* amorphous Rb₁₈Si₂₄Te₅₈: ML-r2SCAN+rVV10 (remark: a learned potential made the glass) formation energy per atom (E_form) -0.30 eV per atom
* amorphous Ti57Au18Te12Nb13 oxide: ML-r2SCAN+rVV10 (remark: a learned potential made the glass) formation energy per atom (E_form) -2.67 eV per atom
* amorphous (SnO₂)₀.₄₄(Ga₂O₃)₀.₁₉(WO₃)₀.₃₆₉: ML-r2SCAN+rVV10 (remark: a learned potential made the glass) formation energy per atom (E_form) -1.97 eV per atom
* amorphous (ZnO)₀.₄₈(SnO₂)₀.₃₁(GeO₂)₀.₂₁: ML-r2SCAN+rVV10 (remark: a learned potential made the glass) formation energy per atom (E_form) -1.68 eV per atom
* amorphous (SiO₂)₀.₉₄₄(Al₂O₃)₀.₀₁₅(SrO)₀.₀₄₁: ML-r2SCAN+rVV10 (remark: a learned potential made the glass) formation energy per atom (E_form) -3.00 eV per atom
* amorphous Si₀.₆₄B₀.₃₆O₀.₅₉₃N₀.₈₁₈: ML-r2SCAN+rVV10 (remark: a learned potential made the glass) formation energy per atom (E_form) -1.67 eV per atom
* amorphous (SiO₂)₀.₆₈₂(B₂O₃)₀.₁₅₆(TiO₂)₀.₁₆₂: ML-r2SCAN+rVV10 (remark: a learned potential made the glass) formation energy per atom (E_form) -2.90 eV per atom
* amorphous C₅₁H₄₉ (1.639 g/cc): ML-r2SCAN+rVV10 (remark: a learned potential made the glass) formation energy per atom (E_form) 0.08 eV per atom
* amorphous In₉Ge₄₆Se₄₅: ML-r2SCAN+rVV10 (remark: a learned potential made the glass) formation energy per atom (E_form) -0.15 eV per atom
* amorphous (B₂O₃)₀.₇₁(Sc₂O₃)₀.₁₇(Nb₂O₅)₀.₁₂: ML-r2SCAN+rVV10 (remark: a learned potential made the glass) formation energy per atom (E_form) -2.77 eV per atom
* amorphous (SiO₂)₀.₆₃(Al₂O₃)₀.₁₉₂(B₂O₃)₀.₁₃₇(P₂O₅)₀.₀₄₁: ML-r2SCAN+rVV10 (remark: a learned potential made the glass) formation energy per atom (E_form) -2.88 eV per atom
* Ni₈₁Ir₄B₁₅ glass: ML-r²SCAN (remark: a learned potential made the glass) formation energy per atom (E_form) 0.02 eV per atom